compound & method & remark & work of adhesion W_ad (at most 2γ_metal) [J m-2] \\
\hline
Cd(0001) deposited on TaSi2(0001) & ML-r2SCAN+rVV10 & this method failed a lab check & 0.92 \\
Li(110) on N-ended TaN(10−12) (tungsten carbide structure) & ML-r2SCAN+rVV10 & this method failed a lab check & 1.11 \\